{"compound": "MoO3 (100) on KErTe2 (10-11), lattice match 2", "method": "ML-r²SCAN+rVV10 with HSE06 band edges", "remark": "4f levels left out", "valence band offset (MoO3 relative to KErTe2) [eV]": -3.09}
{"compound": "junction between In0.8125Al0.1875P0.4375Sb0.5625 and Al0.3125In0.6875P grown on InAs(001)", "method": "ML-HSE06+SOC", "remark": "this method failed a lab check", "valence band offset (In0.8125Al0.1875P0.4375Sb0.5625 relative to In0.6875Al0.3125P) [eV]": 0.57}